Machine-learning estimates, not calculations

rhombohedral BiI₃(011̄2) on mullite-type Bi₂Al₄O₉(001) by ML-estimated r2SCAN+rVV10 → work of separation 0.6 J/m²
MgCu2-type YPt₂(110) on orthorhombic MgGeN₂(010) by ML-estimated r2SCAN+rVV10 (remark: this method failed a lab check: work of separation) → work of separation 2.1 J/m²
hexagonal AlB₂(0001) on tetragonal Sm₂O₂Te(103) by ML-estimated r2SCAN+rVV10 (remark: this method failed a lab check: work of separation) → work of separation 1.17 J/m²
trigonal Co₂AlSi₂(011̄1) on tetragonal PbClF(001) by ML-estimated r2SCAN+rVV10 (remark: this method failed a lab check: work of separation) → work of separation 0.43 J/m²
trirutile-type MgTa₂O₆(100) on cubic GaN(110) by ML-estimated r2SCAN+rVV10 → work of separation 3.29 J/m²
I-42m Cu2ZnGeSe4(001) on P4/nmm SnO(001) by ML-estimated r2SCAN+rVV10 → work of separation 0.68 J/m²
CuZn(110) on a Li₂O(110) substrate by ML-estimated r2SCAN+rVV10 (remark: this method failed a lab check: a work of adhesion's change between two substrates) → work of separation 1.06 J/m²
CsCl-type YAg(110) on cubic Ca₃BiN(100) by ML-estimated r2SCAN+rVV10 (remark: this method failed a lab check: work of separation) → work of separation 1.5 J/m²
cubic MgAg(111) on Cu3Au-type HfIr₃(100) by ML-estimated r2SCAN+rVV10 → work of separation 3.71 J/m²
rhombohedral HgIn(112̄0) on hexagonal Ti₂InN(0001) by ML-estimated r2SCAN+rVV10 → work of separation 2.95 J/m²
full-Heusler Co₂FeSi(110) on L12 Ni₃Si(110) by ML-estimated r2SCAN+rVV10 → work of separation 4.82 J/m²
cubic Laves phase LuIr₂(111) on rhombohedral SmSI(0001) by ML-estimated r2SCAN+rVV10 (remark: this method failed a lab check: work of separation) → work of separation 0.85 J/m²
body-centered cubic V(110) on D8m W₅Si₃(110) by ML-estimated r2SCAN+rVV10 → work of separation 5.26 J/m²
scheelite ZrGeO₄(112) on trigonal InSiTe₃(0001) by ML-estimated r2SCAN+rVV10 → work of separation 0.35 J/m²
Re(0001) on a Ca-terminated CaTiO₃(010) substrate by ML-estimated r2SCAN+rVV10 (remark: this method failed a lab check: a work of adhesion's change between two substrates) → work of separation 1.19 J/m²
R-3m AgScO2(0001) on Fdd2 PtF4(010) by ML-estimated r2SCAN+rVV10 → work of separation 1.29 J/m²
cubic PdCu₃(111) on bcc Cs(110) by ML-estimated r2SCAN+rVV10 → work of separation 1.12 J/m²
Pm-3m ScAl3(100) on I-4 ZnGa2Se4(001) by ML-estimated r2SCAN+rVV10 (remark: this method failed a lab check: work of separation) → work of separation 1.66 J/m²
Pt₃Sn(111) on a BaSO₄(100) substrate by ML-estimated r2SCAN+rVV10 (remark: this method failed a lab check: a work of adhesion's change between two substrates) → work of separation 0.49 J/m²
hexagonal BeO(112̄0) on rhombohedral Ca₂Pt₃O₈(0001) by ML-estimated r2SCAN+rVV10 → work of separation 0.52 J/m²
Ru(0001) on a layered boron nitride-type BN(0001) substrate by ML-estimated r2SCAN+rVV10 (remark: this method failed its lab check) → work of separation 0.55 J/m²
Fm-3m DyH2(111) on R-3 BaSnF6(11-20) by ML-estimated r2SCAN+rVV10 (remark: this method failed a lab check: work of separation) → work of separation 1.86 J/m²
body-centered cubic W(110) on orthorhombic AgCu₂PS₄(010) by ML-estimated r2SCAN+rVV10 (remark: this method failed a lab check: work of separation) → work of separation 2.45 J/m²
hexagonal Sc₅Ge₃(0001) on cubic SrF₂(111) by ML-estimated r2SCAN+rVV10 (remark: this method failed a lab check: work of separation) → work of separation 0.83 J/m²